According to ML-HSE06 hybrid DFT, EuSr2SbBr3 [P4/mmm] has an estimated band gap of 1.52 eV.

At the ML-HSE06 hybrid DFT level, InV3S3O3 [Pm] shows an estimated band gap of 1.31 eV.

According to ML-QSGW, LiHo3GeS7 [P63] (remark: 4f levels left out) has an estimated band gap of 3.97 eV.

According to ML-HSE06 hybrid DFT, BiTl2AgF6 [P21/c] has an estimated band gap of 4.20 eV.

According to ML-HSE06 hybrid DFT, In2NiTe4 [R-3m] has an estimated band gap of 1.04 eV.

At the ML-HSE06 hybrid DFT level, Sc3LuO6 [Ia-3] shows an estimated band gap of 5.48 eV.

At the ML-HSE06 hybrid DFT level, Pb2Tl2O3 [I213] shows an estimated band gap of 1.55 eV.

According to ML-HSE06 hybrid DFT, ScGeNbO6 [P43] has an estimated band gap of 4.19 eV.

At the ML-GW (G0W0@r²SCAN) level, GePtPb3S7 [C2/c] shows an estimated band gap of 2.04 eV.

At the ML-HSE06 hybrid DFT level, C14H26Cl4Hg2As2O4P2S2 [P-1] shows an estimated band gap of 4.07 eV.

According to ML-HSE06 hybrid DFT, SnV2Tl3Ge3I15 [P1] has an estimated band gap of 2.02 eV.

At the ML-HSE06 hybrid DFT level, HgCuSiPS2 [P21] shows an estimated band gap of 1.77 eV.

At the ML-DD-r²SCANH level, Hf2AlLiN4 [Pc] shows an estimated band gap of 4.21 eV.

At the ML-HSE06 hybrid DFT level, SnAuCa [F-43m] shows an estimated band gap of 0.00 eV.

According to ML-GW (G0W0@r²SCAN), Mg12TeSeS5O5 [P-4] has an estimated band gap of 4.18 eV.

According to ML-G0W0 with spin-orbit coupling, Be2GeSiN4 [Pc] has an estimated band gap of 6.66 eV.

At the ML-HSE06 hybrid DFT level, W7RuSi16O48 [C2] shows an estimated band gap of 1.50 eV.

According to ML-DD-r²SCANH, FeTlO2 [R-3c] has an estimated band gap of 2.95 eV.

According to ML-HSE06 hybrid DFT, WBO3 [C2/c] has an estimated band gap of 2.78 eV.

At the ML-HSE06 hybrid DFT level, Sn2TlLiBr6 [R3] shows an estimated band gap of 3.35 eV.

According to ML-DD-r²SCANH, AlCd2LiS4 [Pc] has an estimated band gap of 4.18 eV.

At the ML-HSE06 hybrid DFT level, ThGd6C2O14 [C2/c] shows an estimated band gap of 4.47 eV.

According to ML-HSE06 hybrid DFT, RuGaBa2O6 [Fm-3m] has an estimated band gap of 2.12 eV.

At the ML-HSE06 hybrid DFT level, C6H5K2ClO5S [P21/c] shows an estimated band gap of 4.94 eV.

At the ML-HSE06 hybrid DFT level, clinopyroxene MgCaGe2O6 shows an estimated band gap of 5.12 eV.

According to ML-HSE06 hybrid DFT, Sc4Cu12TeIr7O24 [P-1] has an estimated band gap of 1.48 eV.

According to ML-HSE06 hybrid DFT, MnCaO2 [Pm-3m] has an estimated band gap of 3.29 eV.

At the ML-HSE06 hybrid DFT level, Mg3Co2Al4Se12 [Cm] shows an estimated band gap of 1.46 eV.

According to ML-HSE06 hybrid DFT, NbNaTe2 [P-6m2] has an estimated band gap of 0.86 eV.

According to ML-HSE06 hybrid DFT, Li8CrGe3O12 [P2] has an estimated band gap of 3.59 eV.

According to ML-DD-r²SCANH with spin-orbit coupling, Ag4B4Te3Se3S2 [P2] has an estimated band gap of 2.10 eV.

According to ML-HSE06 hybrid DFT, ReCr3Mg2Te8 [R-3m] has an estimated band gap of 0.13 eV.